{"compound": "Pt(111) on Ti-ended Ti5Si3(0001) (Mn5Si3 structure)", "method": "ML-r2SCAN+rVV10", "remark": "this method failed a lab check", "work of separation [J m-2]": 5.20}
{"compound": "MgNiO2", "space_group": "R-3m", "system": "Li on Mg's site", "method": "an ML model of the study of a defect (r2SCAN, against HSE06's band edges, with one trapped carrier's self-interaction removed)", "remark": "further charges may be stable", "defect formation enthalpy at mid-gap EF under the growth conditions most favourable to the defect [eV]": -0.79}
{"compound": "glassy As28La38Sb34", "method": "ML-r2SCAN with HSE06's shift", "remark": "a learned potential made the glass; this method failed a lab check", "predicted Eg (Tauc) [eV]": 1.39}
{"compound": "YIr2Si2", "space_group": "Fddd", "system": "(1 1 7)-oriented surface", "method": "ML-DFT-r2SCAN", "surface energy σ [J m-2]": 1.65}
{"compound": "K2Te", "space_group": "Fm-3m", "system": "Ba on K's site", "method": "ML-r2SCAN+rVV10 with HSE06 band edges", "remark": "further charges may be stable", "E(+/0) - E_VBM [eV]": 2.85}
{"compound": "Ru(0001) on Mo-ended Mo3Si(110) (A15 structure)", "method": "ML-r2SCAN+rVV10", "remark": "this method failed a lab check", "work of separation [J m-2]": 5.08}
{"compound": "single-layer GeSe/Ta2Se interface", "method": "ML-r2SCAN+rVV10 with HSE06 band edges", "remark": "this method failed a lab check", "electron barrier height [eV]": 0.68}
{"compound": "Tb3Ni11B4", "space_group": "P6/mmm", "method": "ML-DFT-r2SCAN", "plasma frequency [eV]": 2.85}